Rough figures, taken from calculations and perturbed at random.

Within the approximate HSE06 hybrid DFT approximation, the association energy for neutral defects (positive = bound) for Mg on Hf's site next to interstitial H in HfZrO4 (Pc, an ordered alloy) (remark: the host may rearrange around Mg_Hf(0)) takes the value 4.94 eV.
The approximate HSE06 hybrid DFT prediction for the metastable Ec − ε(−1/−2) of the Li_{Mg}-H_{i} associate in MgO is 1.59 eV.
Approximate PBE0 ε(0/−2) − Ev for the Cl_{O}-F_{O} associate in baddeleyite (ZrO2): 5.87 eV.
Result for the Mg_{Ga}-Si_{As} associate in GaAs, approximate HSE06 hybrid DFT level, ε(0/−1) − Ev: 0.12 eV.
The two-dimensional migration barrier ΔEm in the (0 1 0) plane (upper limit) that approximate r2SCAN meta-GGA assigns to Va_{Hf}-mediated W_{Hf} diffusion in polar orthorhombic HfO2 (No. 29, q = -2) is about 3.25 eV.
Checked the approximate r2SCAN+rVV10 with HSE06 band edges n-type Schottky barrier for Cu3Au(111) deposited on ZrO2(101) (tetragonal zirconia type) and got 1.8 eV.
